To the reader: each result here is what a machine-learned model estimates the named functional would give, not a calculation or measurement. Some random noise has been added.

Question: For an extra gold atom between lattice sites at the Si(100) face beneath a layer of PtGe₂ (remark: an idealized interface), what is the segregation energy per atom (most stable interface position minus a position inside the semiconductor) in ML-r2SCAN? Answer: -2.05 eV.
If you need the relaxed separation energy per unit area for Cd(0001) deposited over fluorine at a coverage of 1.13 ML on BaWO₄(001) (scheelite structure) (remark: not checked against measurements), ML-r2SCAN gives about 0.49 J m⁻².
System: N on Ge's site next to interstitial W in diamond-cubic Ge (Fd-3m); functional: ML-HSE06; E$_{bind}$ (positive = bound) for neutral pair from neutral constituents: 3.4 eV.
The E_bind for neutral pair from neutral constituents (> 0 is attractive) obtained with ML-HSE06 for Y on Si's site next to interstitial Pd in diamond cubic Si (Fd-3m) is about 2.1 eV.
